{"formula": "Co2CdGeS4", "sg": "Pmn21", "case": "neutral S vacancy, S-rich", "xc": "ML-r2SCAN+rVV10", "formation enthalpy [eV]": 2.72}
{"formula": "triclinic GaZr2MoN5", "sg": "P-1", "case": "neutral missing N atom, N-rich conditions", "xc": "ML-r²SCAN", "formation enthalpy [eV]": 1.82}
{"formula": "orthorhombic Sr2Mg14Ru3Au9", "sg": "Ibam", "case": "neutral missing Au atom, Au-rich conditions", "xc": "ML-r²SCAN", "formation enthalpy [eV]": 1.47}
{"formula": "triclinic Na2Mg3Mn2AlO8", "sg": "P-1", "case": "neutral missing O atom, O-rich conditions", "xc": "ML-r2SCAN+U", "formation enthalpy [eV]": 4.96}
{"formula": "Ag8Al8OS15", "sg": "C2", "case": "neutral S vacancy, S-rich", "xc": "ML-r²SCAN", "formation enthalpy [eV]": 2.73}
{"formula": "tetragonal PtTi2Si2", "sg": "P4/mbm", "case": "neutral missing Pt atom, Pt-rich conditions", "xc": "ML-r²SCAN", "formation enthalpy [eV]": 2.90}
{"formula": "orthorhombic Rb2Li2SnTe4", "sg": "C222", "case": "neutral missing Li atom, Li-rich conditions", "xc": "ML-r2SCAN+rVV10", "formation enthalpy [eV]": 2.49}
{"formula": "triclinic Sr4Ge2S5Se3", "sg": "P1", "case": "neutral missing S atom, S-rich conditions", "xc": "ML-r2SCAN+rVV10", "formation enthalpy [eV]": 1.72}